Machine-learning estimates for materials that may not exist (not simulated directly).

When Ge₂Si (Cmcm, orthorhombic) is calculated with ML-r2SCAN, the elastic shear modulus is 56 GPa.

We ran ML-r2SCAN on SrMg30Ni2Se2O39 (P-1) and found that its electronic dielectric constant is 3.24.

We ran ML-r2SCAN+U on FeCs₂F₄ (I4/mmm, tetragonal) and found that its E_f is -2.82 eV atom⁻¹.

We ran ML-r2SCAN on non-crystalline Ni₀.₆P₀.₂₂B₀.₁₅Fe₀.₀₃ (remark: a learned potential made the glass) and found that its mass per unit volume is 7.20 g/cm^3.

When the (011̄8) surface of EuSr₃O₄ (R3̄m, rhombohedral) is calculated with ML-r2SCAN+rVV10, the E_vac − E_F is 2.26 eV.

When the AlP/MgS heterojunction, (001) orientation, at the in-plane lattice constant of Si₀.₅Ge₀.₅ is calculated with ML-HSE06 + SOC (remark: this method failed a lab check), the valence band lineup (AlP measured from MgS) is 1.81 eV.

We ran ML-r2SCAN on the (011̄2) surface of Ga₂Mg₃O₄ (R3̄m, rhombohedral) and found that its E_vac − E_F is 3.37 eV.

We ran ML-r2SCAN on Ag₁₂FeTaCa₃P₇ (P4mm, tetragonal) and found that its E_f is -0.35 eV atom⁻¹.

We ran an ML model of a dielectric-dependent hybrid + SOC on BiAlO3/Ba0.5Sr0.5HfO3 on Sr0.5Pb0.5HfO3(001) (remark: this method failed a lab check) and found that its conduction band lineup (Ba₀.₅Sr₀.₅HfO₃ measured from BiAlO₃) is 2.47 eV.

We ran ML-r2SCAN+rVV10 on P₀.₅₁Ti₀.₄₉O₂.₂₅ glass (remark: a learned potential made the glass) and found that its modulus of elasticity in tension is 70 GPa.

When the (100) surface of Sc₇HfN₈ (Fm3̄m, cubic) is calculated with ML-RPBE, the RPBE adsorption energy of O is 0.05 eV.

We ran ML-r2SCAN on Ga₅InYbBa₄ (P6̄m2, hexagonal) and found that its elastic shear modulus is 19.2 GPa.

When CrBaF₆ (P1̄, triclinic) is calculated with ML-r2SCAN, the average electron effective mass is 17.2 m_0.

When a Si substitutional on Al (Si_Al) in AlInZn₃Se₆ (R3, rhombohedral) (defect formation energy minimized over growth conditions) is calculated with ML-r2SCAN with HSE06 band edges (remark: further charges may be stable), the midgap formation energy is 0.29 eV.

When NbO₂Cl (P4/n, tetragonal) is calculated with ML-r2SCAN, the static ε_r is 16.8.

When cubic ScF₃ (110) covered by trigonal CaI₂ (0001) is calculated with ML-r2SCAN+rVV10 (remark: this method failed a lab check), the separation work is 0.12 J/m2.